Machine-learning estimates, not calculations

zinc-blende GaP, Cd on Ga's site next to interstitial Mn
functional: estimated HSE06
remark: shallow levels aren't counted
thermodynamic charge transition level (0/-1) from the valence band: 1.72 eV

o-HfO2 in Pca21, In substituting for Hf in the first coordination shell of a single Si atom replacing Hf
functional: ML-predicted HSE06
remark: shallow levels aren't counted
+1/0 charge-state transition energy above the VBM: 0.63 eV

silicon, Na atom at an interstitial site beside a Pd atom occupying a Si site
functional: ML-HSE06
E_B (neutral): 0.86 eV

wurtzite AlN, complex of B in place of one Al atom and an O interstitial
functional: ML-predicted HSE06
remark: shallow levels aren't counted
thermodynamic charge transition level (+1/0) from the valence band: 0.78 eV

monoclinic Ga2O3, P on O's site next to Y on Ga's site
functional: ML-estimated HSE06
remark: shallow levels aren't counted
energy of the 0/-1 transition above the valence band top: 2.75 eV

wurtzite GaN in P63mc, nearest-neighbour pair of the Nb-on-Ga substitution and the Be interstitial
functional: surrogate HSE06
remark: shallow levels aren't counted
E(+2/+1) − E_VBM: 2.93 eV

zinc-blende AlAs in F-43m, complex of nitrogen on the arsenic site and an extra, interstitial manganese atom
functional: ML-estimated HSE06
pair binding energy at total charge 0: 0.36 eV

bixbyite In2O3, nearest-neighbor pair of an extra, interstitial oxygen atom and fluorine replacing an oxygen atom
functional: ML-HSE06
binding energy (attraction positive) for F_O(+1) + O_i(0) → F_O–O_i(+1): 0.21 eV

3C-SiC, Zn-on-Si substitution with P at a site normally held by C as its nearest neighbour
functional: surrogate HSE06
remark: shallow levels aren't counted
ε(0/-1) above the valence band maximum: 0.68 eV

InGaZnO4 in P2/m, Li interstitial immediately neighbouring a single Ba atom replacing Ga, an ordered alloy
functional: ML-estimated HSE06
charge-neutral pair binding energy: 2.49 eV

anatase TiO2 in I41/amd, Sn-on-Ti substitution and the Te_O substitutional defect on neighbouring sites
functional: ML-estimated HSE06
stabilization energy of the pair in Sn_Ti(0) + Te_O(+2) → Sn_Ti–Te_O(+2): 0.08 eV

germanium, Mg at a site normally held by Ge as a nearest neighbour of one P atom in place of a host Ge atom
functional: surrogate HSE06
complex binding energy, Mg_Ge(-2) + P_Ge(+1) → Mg_Ge–P_Ge(-1): 1.09 eV

ZrSiO4, As_i, q = -1, zircon-type
functional: ML-predicted r2SCAN
activation energy for migration: 0.63 eV

zinc-blende SiGe in F-43m, Pd occupying one Si site immediately neighbouring the W-on-Si substitution, an ordered alloy
functional: estimated HSE06
remark: shallow levels aren't counted
+1/0 thermodynamic level below the CBM: 0.8 eV

wurtzite ZnO, complex of a P_O substitution and a Cr_i interstitial
functional: estimated HSE06
binding energy (positive if they attract) (P_O(0) + Cr_i(+2) → P_O–Cr_i(+2)): 1.55 eV

diamond, Co on C's site next to interstitial Cu
functional: ML-HSE06
remark: shallow levels aren't counted
-1/-2 transition level relative to the CBM (downward): 0.01 eV